Surrogate-model predictions

| crystal | space group | system | functional | result |
|---|---|---|---|---|
| alpha-quartz SiO2 | - | complex of the Ba_Si substitutional defect and Sn on the Si sublattice at nearest-neighbour separation | ML-estimated HSE06 | binding energy for Ba_Si(0) + Sn_Si(0) → Ba_Si–Sn_Si(0) 0.86 eV |
| wurtzite GaN | P63mc | substitutional strontium on the gallium sublattice paired with interstitial fluorine | surrogate HSE06 | charge-conserving binding energy for Sr_Ga(+1) + F_i(+1) → Sr_Ga–F_i(+2) 0.75 eV |